# ML estimates (not simulated directly)

According to ML-DFT-r2SCAN, Ga6RhSr2 [Fm-3m] has a density of states at the Fermi energy of 0.389 per eV per atom.
According to ML-DFT-r2SCAN, Ca9LaPt4Zn6 [P3m1] has a small-sphere absorption in water over the 400–700 nm range of 37.3 μm²/μm³.
At the ML-r2SCAN+rVV10 level, BaCdCs2Sb2 [Pmc2_1] shows a CB1–CB2 separation of 0.59 eV.
At the ML-r2SCAN+U level, Cr3H6O14PPbSe [R3m] shows a maximum phonon gap of 2273 1/cm.